Crystal  Symmetry  Method  Remark  Estimated VBM–CBM gap [eV]
rhombohedral Hf$_{4}$In$_{3}$Sb$_{2}$  #166  ML-r2SCAN+rVV10  -  0.00
orthorhombic La$_{4}$GaNTe  #63  ML-r2SCAN+rVV10  -  0.00
monoclinic V$_{12}$PtSn$_{3}$  #12  ML-r²SCAN  -  0.00
tetragonal Ta$_{2}$Tc$_{9}$As$_{3}$P$_{5}$  #121  ML-r²SCAN  -  0.00
monoclinic C$_{8}$F$_{12}$Cl$_{2}$CuN$_{6}$  #14  ML-r2SCAN+rVV10  -  1.54
tetragonal MgOsSi$_{3}$  #107  ML-r²SCAN  -  0.00
tetragonal Ca$_{2}$HfGe$_{2}$Se$_{8}$  #78  ML-r2SCAN+rVV10  -  1.64
rhombohedral KBe$_{2}$(BO$_{3}$)F$_{2}$  #167  ML-r²SCAN  -  6.95
Ca4As2O  I4/mmm  ML-r²SCAN  -  1.65
tetragonal PmCd$_{2}$Sn  #123  ML-r²SCAN  4f levels left out  0.00
orthorhombic Ba$_{2}$SrWN$_{4}$  #59  ML-r²SCAN  -  2.01
orthorhombic La$_{2}$TcC$_{2}$  #62  ML-r²SCAN  -  0.00